Rough figures, taken from calculations and perturbed at random

Q: What does approximate HSE06 give for La occupying one Hf site directly beside C substituting for O in polar orthorhombic HfO2?
A: The ε(+1/0) − E_V is 3.47 eV.

Task: estimate the approximate HSE06 result for In on Ga's site next to N on O's site in monoclinic Ga2O3 (remark: In_Ga–N_O(+5) can rearrange into a lower defect; the host may rearrange around In_Ga–N_O(+5); In_Ga–N_O(+5) may not be converged; In_Ga–N_O(+4) can rearrange into a lower defect; In_Ga–N_O(+4) has rearranged away from the named sites; In_Ga–N_O(+4) may not be converged; the host may rearrange around In_Ga–N_O(+4)).
Answer: ε(+5/+4) above the valence band maximum -0.02 eV

Task: estimate the approximate HSE06 result for substitutional C on the O sublattice paired with a F atom occupying an O site in Hf0.5Zr0.5O2 in hafnia's polar orthorhombic form, with Hf and Zr in alternate (001) planes.
Answer: transition level for -2/-3 relative to the VBM 5.53 eV